| compound | symmetry | system | functional | remark | result |
|---|---|---|---|---|---|
| In2Cs2TeS3 | P1 | tellurium vacancy (V_Te) | ML-r2SCAN+rVV10 with HSE06 band edges | further charges may be stable | trap level E_t − E_v (-/0) 2.53 eV |
| Au4Rh2Sc3Sr3 | Cmmm | neutral gold vacancy (V_Au), Au-rich | ML-r²SCAN | - | E_form 1.62 eV |